Machine-learning estimates, not calculations

According to ML-predicted r2SCAN+rVV10, P63/mmc Zr(10-11) on Pm-3m NiAl(110) has a work of separation (WoS) of 3.59 J/m².
At the ML-predicted r2SCAN+rVV10 level, orthorhombic perovskite NaMgF$_{3}$ (101) grown on cubic Cu$_{3}$NbS$_{4}$ (100) shows a work of separation (WoS) of 0.71 J/m².
At the ML-predicted r2SCAN+rVV10 level, cubic DyH$_{2}$ (110) grown on hexagonal Zn (0001) shows a work of separation (WoS) of 1.4 J/m².
According to ML-predicted r2SCAN+rVV10, cubic Si (110) grown on orthorhombic BaTiO$_{3}$ (010) has a work of separation (WoS) of 1.67 J/m².
According to ML-predicted r2SCAN+rVV10, zinc-blende BeTe (110) grown on cubic Cu$_{3}$TaSe$_{4}$ (110) has a work of separation (WoS) of 0.64 J/m².
At the ML-predicted r2SCAN+rVV10 level, trigonal PtSe$_{2}$ (0001) grown on orthorhombic Zr$_{2}$Se (010) shows a work of separation (WoS) of 2.18 J/m².
According to ML-predicted r2SCAN+rVV10, hexagonal WB$_{2}$ (0001) grown on cubic LaMg (111) has a work of separation (WoS) of 3.01 J/m².
At the ML-predicted r2SCAN+rVV10 level, cubic YH$_{2}$ (110) grown on zircon-type HfSiO$_{4}$ (101) (remark: this method failed a lab check: work of separation) shows a work of separation (WoS) of 2.14 J/m².
At the ML-predicted r2SCAN+rVV10 level, Be (0001) on top of β-silicon nitride-structured Si$_{3}$N$_{4}$ (0001) (remark: this method failed its lab check) shows an interfacial cleavage energy of 1.29 J/m².
According to ML-predicted r2SCAN+rVV10, tetragonal MnIr (101) grown on α-Ti$_{3}$AlC$_{2}$ (0001) has a work of separation (WoS) of 4.72 J/m².
At the ML-predicted r2SCAN+rVV10 level, Zr (0001) on top of diamond-structured C (111) (remark: this method failed its lab check) shows an interfacial cleavage energy of 2.96 J/m².
At the ML-predicted r2SCAN+rVV10 level, Fm-3m Co2MnGe(110) on R-3c AlF3(10-14) (remark: this method failed a lab check: work of separation) shows a work of separation (WoS) of 0.53 J/m².